Estimates, from a fitted model

Columns: ML-estimated enthalpy of formation [eV/atom]; ML-estimated isotropic shear modulus [gigapascals]
BiSCl0.33I0.67 -0.50, 13
Os1 Sc1 -0.46, 70
Al1 F1 O1 -3.73, 110
Ag5 Ga3 -0.04, 28
Tb2Zr2O7 -3.84, 90
CoPd3RuRh4 0.01, 100
P1 Sb1 Se5 -0.13, 10
Ag1 K1 S1 -0.79, 16
cubic Cd17 Ga12 (#217) -0.01, 19
C3 Hf1 Si2 -0.41, 110
Co1 In5 La1 O10 -2.11, 60
TaC0.784O0.196 -0.97, 170
La2 O5 Zr1 -3.83, 61
Yb2Fe3Pt3 -0.60, 49
O6 Sn1 Sr4 -2.86, 55
Cl4 I6 Zn5 -1.00, 7.5